Approximate values from a learned model for real and hypothetical materials (not first-principles results):

We ran ML-r2SCAN meta-GGA on Li2CuO2F (C2/m) and found that its mean electron effective mass is 1.52 m_e.
When Rb2NaScH6 (Fm-3m) is calculated with ML-r2SCAN meta-GGA, the mean electron effective mass is 0.96 m_e.
We ran ML-r2SCAN meta-GGA on AuScS2 (C2/c) and found that its mean electron effective mass is 0.50 m_e.
When TlPaSe3 (R-3) is calculated with ML-r2SCAN+rVV10, the mean electron effective mass is 12.4 m_e.
We ran ML-r2SCAN meta-GGA on ZnPtS2 (P42/mmc) and found that its mean electron effective mass is 0.45 m_e.
We ran ML-r2SCAN meta-GGA on KNpO4 (P4/mmm) and found that its mean electron effective mass is 6.0 m_e.
When Sr6In2O9 (Pna2_1) is calculated with ML-r2SCAN, without spin-orbit coupling, over all directions, the mean electron effective mass is 0.42 m_e.
When CaNbSi2O7 (C2) is calculated with ML-r2SCAN meta-GGA, the mean electron effective mass is 7.5 m_e.
We ran ML-r2SCAN+rVV10 on SrLa2Te4 (Imma) and found that its mean electron effective mass is 0.48 m_e.
We ran ML-r2SCAN meta-GGA on Cs2TbB2H11 (F-43m) and found that its mean electron effective mass is 1.20 m_e.
When Na2SeF6 (P-3m1) is calculated with ML-r2SCAN meta-GGA, the mean electron effective mass is 1.74 m_e.
We ran ML-r2SCAN meta-GGA on Rb2RaCa11Ti3O19 (C2/m) and found that its mean electron effective mass is 2.8 m_e.
When CeS3O9 (P2_1) is calculated with ML-r2SCAN meta-GGA, the mean electron effective mass is 47 m_e.
When KNa3Zr2Se6 (C2/m) is calculated with ML-r2SCAN+rVV10, the mean electron effective mass is 1.06 m_e.
We ran ML-r2SCAN+rVV10 on NaTiS4 (P2_1/c) and found that its mean electron effective mass is 2.27 m_e.
We ran ML-r2SCAN meta-GGA on ordered Mg0.5Cd0.5Se (R-3m) and found that its mean electron effective mass is 0.244 m_e.
When RuNbO5 (P-1) is calculated with ML-r2SCAN+rVV10, the mean electron effective mass is 1.17 m_e.
When Ce3ZnAlS7 (P63) is calculated with ML-r2SCAN+rVV10, the mean electron effective mass is 24.0 m_e.
When KScCdSe2Br7 (P-1) is calculated with ML-r2SCAN+rVV10, the mean electron effective mass is 6.3 m_e.
We ran ML-r2SCAN+rVV10 on Li2TlSbCl6 (R-3) and found that its mean electron effective mass is 1.02 m_e.
When Zn3Te2S (Cc) is calculated with ML-r2SCAN+rVV10, the mean electron effective mass is 0.148 m_e.
When Sr2TiSiO6 (P2_1) is calculated with ML-r2SCAN meta-GGA, the mean electron effective mass is 1.95 m_e.
When Mg2HgSb2Te3Se3 (Cc) is calculated with ML-r2SCAN+rVV10, the mean electron effective mass is 0.32 m_e.
When WAs2O7 (P2_1) is calculated with ML-r2SCAN+U, the mean electron effective mass is 2.43 m_e.
We ran ML-r2SCAN+U on BaSrNi2O6 (P-6m2) and found that its mean electron effective mass is 2.36 m_e.
We ran ML-r2SCAN meta-GGA on RbScZr2O6 (P-31m) and found that its mean electron effective mass is 1.82 m_e.
We ran ML-r2SCAN+rVV10 on GeH5NInZn (Pbca) and found that its mean electron effective mass is 0.60 m_e.
When C10H12BaN5O3 (C2/c) is calculated with ML-r2SCAN+rVV10, the mean electron effective mass is 8.2 m_e.
When CaAl4Te7 (Pmn2_1) is calculated with ML-r2SCAN+rVV10, the mean electron effective mass is 0.60 m_e.
When C6H12N6O10Zn (P-1) is calculated with ML-r2SCAN+rVV10, the mean electron effective mass is 12.5 m_e.
When K2AuCl (R-3m) is calculated with ML-r2SCAN+rVV10, the mean electron effective mass is 0.49 m_e.
When C18H30F2Ta6O8 (P-1) is calculated with ML-r2SCAN+rVV10, the mean electron effective mass is 9.6 m_e.